# Predictions of a model fitted to DFT for known or invented materials (not calculations)

trigonal Ga4Sc2O9 in P-3c1, #165 was studied in ML-r2SCAN, where its shear modulus equals 90 GPa.

Ir3BO in Pnma was studied in ML-r2SCAN, where its shear modulus equals 87 GPa.

Within ML-r2SCAN, rhombohedral Sn6SmMn3 in R-3, #148 is found to have a shear modulus of 26.1 GPa.

Within ML-r2SCAN, Rh2Al9 in P21/c is found to have a shear modulus of 70 GPa.

hexagonal Ga3MnLa3Ge2 in P-62m, #189 was studied in ML-r2SCAN, where its shear modulus equals 38.2 GPa.

tetragonal Al3Zn4La2Sb in P-4m2, #115 was studied in ML-r2SCAN, where its shear modulus equals 39.3 GPa.

Within ML-r2SCAN, tetragonal Rh4MgSi6 in I-42m, #121 is found to have a shear modulus of 78 GPa.

Within ML-r2SCAN, monoclinic In14GdBa7O29 in C2/m, #12 is found to have a shear modulus of 46.5 GPa.

Within ML-r²SCAN+U, monoclinic Fe2Mg8O11 in P2, #3 is found to have a shear modulus of 115 GPa.

Al2Cd3TeSeO12 in R-3 was studied in ML-r2SCAN, where its shear modulus equals 67 GPa.

monoclinic Zn2SeMoO6 in P21/c, #14 was studied in ML-r²SCAN+U, where its shear modulus equals 39.8 GPa.

orthorhombic MgYLa2Te5 in Cmc21, #36 was studied in ML-r²SCAN+rVV10, where its shear modulus equals 24.9 GPa.